Estimated by a model fitted to DFT

compound; symmetry; system; theory; remark; result
theta-aluminum(III) oxide; -; lithium–hafnium complex (LiAl–HfAl); ML-HSE; shallow levels aren't counted; Ec − ε(+2/+1) 6.56 eV
wurtzite ZnO; P63mc; C on O's site next to Ca on Zn's site; ML-estimated HSE; shallow levels aren't counted; Ec − ε(+1/0) 1.27 eV
magnesium monoxide (MgO); -; zinc–germanium complex (ZnMg–GeMg); ML-estimated HSE; shallow levels aren't counted; Ec − ε(+3/+2) 6.41 eV
diamond cubic Si; Fd-3m; interstitial Co next to interstitial Co; ML-estimated HSE; shallow levels aren't counted; Ec − ε(+2/+1) 0.5 eV
aluminium nitride (AlN); -; zinc–lanthanum complex (ZnAl–LaAl); estimated HSE; shallow levels aren't counted; Ec − ε(+1/0) 5.11 eV
monoclinic hafnium(IV) oxide; #14; niobium–beryllium complex (NbHf–BeHf); estimated HSE; shallow levels aren't counted; Ec − ε(-2/-3) 0.73 eV
ceria (ceric oxide); #225; silicon–phosphorus complex (SiCe–PCe); ML-HSE; shallow levels aren't counted; Ec − ε(-1/-3) 0.1 eV
rutile GeO2; P42/mnm; Al on Ge's site next to Li on Ge's site; ML-HSE; shallow levels aren't counted; Ec − ε(-2/-3) 1.9 eV
monoclinic ZrO2; P21/c; Sc on Zr's site next to Te on O's site; ML-HSE; shallow levels aren't counted; Ec − ε(+1/-1) 2.98 eV